Estimated by a model fitted to DFT

The 0 state of diffusing S interstitials in Al2O3 (R-3c) (corundum) was studied in surrogate HSE06, where its migration enthalpy equals 1.5 eV. Vacancy-mediated Zr_Ga (V_Ga partner) with charge 0 in GaSb (F-43m) (zinc-blende) was studied in surrogate HSE06, where its diffusion barrier equals 1.86 eV. Within ML-estimated HSE06, B on C's site next to interstitial F in cubic diamond (C) is found to have a binding energy with the Fermi level at the valence band's top of 0.28 eV. Zr on Al moving with a neighbouring V_Al, q = -2 in AlAs (zinc-blende) was studied in ML-estimated r2SCAN, where its migration barrier equals 1.96 eV. Within ML-r2SCAN, Sb_int, q = 0 in zinc-blende GaP is found to have a rate-limiting migration barrier of 0.73 eV. Within ML-estimated r2SCAN, Pd(i) [0] in CdTe (F-43m) (zinc-blende) is found to have a migration enthalpy of 0.44 eV. Within estimated HSE06, an extra, interstitial C atom paired with an extra, interstitial Cr atom in fluorite CaF2 is found to have a binding energy (positive if they attract) (C_i(+2) + Cr_i(+2) → C_i–Cr_i(+4)) of -1.03 eV. Within ML-estimated r²SCAN, interstitial vanadium diffusion in monoclinic ZrO$_2$ (P2$_1$/c) (q = 0) is found to have a migration barrier of 2.54 eV.